Predictions of a model fitted to DFT for real and hypothetical materials (not first-principles results):

1. Sr<sub>2</sub>BiO<sub>2</sub>(PO<sub>4</sub>) (Cmc2<sub>1</sub>): ML-DFT-r2SCAN largest effective transverse piezoelectric coefficient of a clamped film 0.36 C m⁻²